Output of a DFT surrogate for possibly hypothetical materials.

monolayer PbI2 on ZrSiTe by ML-r²SCAN+rVV10 → unrelaxed work of separation 0.19 J/m²
monolayer ZrSe2 contacted by Mg(0001) by ML-r²SCAN+rVV10 → unrelaxed work of separation 0.76 J/m²
monolayer WSSe (S side down) on In(101) by ML-r²SCAN+rVV10 → unrelaxed work of separation 0.42 J/m²
monolayer GeSe contacted by Hf(10-10) by ML-r²SCAN+rVV10 → unrelaxed work of separation 4.85 J/m²
monolayer SnSe2 contacted by VN(100) by ML-r²SCAN+rVV10 → unrelaxed work of separation 0.88 J/m²
monolayer PdSe2 contacted by Ga(010) by ML-r²SCAN+rVV10 → unrelaxed work of separation 2.38 J/m²
monolayer GaTe contacted by NiSi2(110) by ML-r²SCAN+rVV10 → unrelaxed work of separation 0.34 J/m²
monolayer BiOCl contacted by Mg(0001) by ML-r²SCAN+rVV10 → unrelaxed work of separation 0.33 J/m²
monolayer antimonene contacted by Ti(10-11) by ML-r²SCAN+rVV10 → unrelaxed work of separation 3.66 J/m²
monolayer BiOBr contacted by MoSi2(110) by ML-r²SCAN+rVV10 → unrelaxed work of separation 0.51 J/m²
monolayer WSi2N4 contacted by W(110) by ML-r²SCAN+rVV10 → unrelaxed work of separation 0.42 J/m²
monolayer GaTe contacted by TiTe2 by ML-r²SCAN+rVV10 → unrelaxed work of separation 0.24 J/m²
monolayer WS2 contacted by Ru(0001) by ML-r²SCAN+rVV10 → unrelaxed work of separation 1.48 J/m²
monolayer WSSe (S side down) contacted by Ni(111) by ML-r²SCAN+rVV10 → unrelaxed work of separation 1.26 J/m²
monolayer SnSe2 contacted by As(01-12) by ML-r²SCAN+rVV10 → unrelaxed work of separation 0.35 J/m²
monolayer PtS2 contacted by Td-MoTe2 by ML-r²SCAN+rVV10 → unrelaxed work of separation 0.29 J/m²
monolayer HfS2 contacted by ZrSiSe by ML-r²SCAN+rVV10 → unrelaxed work of separation 0.25 J/m²
monolayer InSe contacted by Pt3Sn(111) by ML-r²SCAN+rVV10 → unrelaxed work of separation 0.57 J/m²
monolayer HfSe2 contacted by Mg(10-10) by ML-r²SCAN+rVV10 → unrelaxed work of separation 0.64 J/m²
monolayer Sb2Te3 on Ag(100) by ML-r²SCAN+rVV10 → unrelaxed work of separation 0.85 J/m²
monolayer GaTe contacted by Y(10-10) by ML-r²SCAN+rVV10 → unrelaxed work of separation 4.48 J/m²
monolayer MoSi2N4 contacted by TiC(100) by ML-r²SCAN+rVV10 → unrelaxed work of separation 0.39 J/m²
monolayer SnS contacted by NbN(100) by ML-r²SCAN+rVV10 → unrelaxed work of separation 1.60 J/m²
monolayer WSSe (S side down) contacted by Ni(100) by ML-r²SCAN+rVV10 → unrelaxed work of separation 1.52 J/m²